Properties predicted by machine learning for materials that may not exist

Crystal  Space group  Case  Method  Result
tetragonal CaPt2GaSn(001)  P4/nmm  -  an ML model of the study of adsorption in HSE06 (starting from r2SCAN's structures)  ΔE_H* (HSE06) -0.27 eV
CoNiIr2  P4/mmm  (102) surface  an ML model of the study of adsorption in HSE06 (starting from r2SCAN's structures)  ΔE_ads(OH) at the HSE06 level 0.06 eV
Ca3Cu2Bi6Au20  P-4m2  (001) surface  an ML model of the study of adsorption in HSE06+D4 (starting from r2SCAN's structures)  HSE06+D4 adsorption energy of fluorine -0.25 eV
tetragonal EuPdGe3(110)  I4mm  -  ML-RPBE  H adsorption energy (RPBE) 0.05 eV
monoclinic Cu2MoO4(11-1)  C2  -  ML-r2SCAN  DFT-r2SCAN CO adsorption energy -0.99 eV
Ca2Rh2In  C2/c  (311) surface  ML-RPBE  O adsorption energy (RPBE) -0.81 eV
monoclinic Ir2Bi3As(100)  P21  -  ML-RPBE  H adsorption energy (RPBE) -0.28 eV
orthorhombic Na2SO4(013)  Fddd  -  ML-r2SCAN  E_ads(C) from r2SCAN 4.80 eV
hexagonal Ni2BeB3(10-10)  P63/mmc  -  ML-RPBE  adsorption energy of CO calculated with the RPBE functional -1.02 eV
Gd2InSn2  Cmmm  (010) surface  ML-r2SCAN  E_ads(F) from r2SCAN -2.30 eV
trigonal Sr4Mn3O9(10-10)  P321  -  ML-r2SCAN  E_ads(S) from r2SCAN -0.94 eV
SrCaSi4  P-3m1  (0001) surface  ML-r2SCAN  E_ads(H) from r2SCAN -0.52 eV
Cu5Si  P-62m  (10-10) surface  ML-BEEF-vdW, on RPBE's structures  E_ads(H) from BEEF-vdW -0.17 eV
SrV2O6  C222  (111) surface  an ML model of the study of adsorption in HSE06+D4 (starting from r2SCAN's structures)  adsorption energy E_ads of OH calculated using HSE06 with the D4 dispersion correction 1.98 eV
Mg5Rh2  Ibam  (110) surface  ML-RPBE  adsorption energy of COOH calculated with the RPBE functional -1.30 eV
Pt5Ag3  C2/m  (201) surface  ML-RPBE  H adsorption energy (RPBE) -0.42 eV